Machine-learning estimates, not calculations

ScPt(111) on top of In(101) by estimated r²SCAN+rVV10 -> W_sep 2.29 J/m2
F-43m AlAs(111)A on Fd-3m Si(111) by estimated r²SCAN+rVV10 -> W_sep 1.85 J/m2
WB2(0001) on top of HfSiS(001) by estimated r²SCAN+rVV10 -> W_sep 2.49 J/m2
TaRu(101) on top of cubic ZrO2(110) by estimated r²SCAN+rVV10 (remark: this method failed a lab check: work of separation) -> W_sep 2.56 J/m2
I4/mcm W2B(211) on Cmcm LaRh(010) by estimated r²SCAN+rVV10 -> W_sep 2.84 J/m2
Pd(111) on K-ended KMgF3(001) (cubic perovskite structure) by estimated r²SCAN+rVV10 (remark: this method failed a lab check: a work of adhesion's change between two substrates) -> W_sep 0.38 J/m2
Ti(0001) on top of VRh3(110) by estimated r²SCAN+rVV10 -> W_sep 5.56 J/m2
TiC(100) on top of Zn(0001) by estimated r²SCAN+rVV10 -> W_sep 1.73 J/m2